Formula & Space group & Case & Theory & Remark & Result \\
\hline
Ru3Os2MgSi4 & P4/mmm & (112) surface & ML-RPBE & - & NH$_2$ adsorption energy (RPBE) -0.4 eV \\
non-crystalline Sn$_{0.5}$Si$_{0.41}$P$_{0.09}$O$_{2.045}$ & - & - & ML-r2SCAN with HSE06's shift & a learned potential made the glass; this method failed a lab check & predicted Tauc optical gap 3.6 eV \\
TaIr$_3$ (110)/ThRh$_3$ (111) & - & - & ML-r2SCAN+rVV10 & this method failed a lab check & interface separation energy 5.1 J/m2 \\
Ni1 P2 Y2 & No. 194 & (0001) facet & ML-RPBE & - & E$_{ads}$(N) from RPBE -0.8 eV \\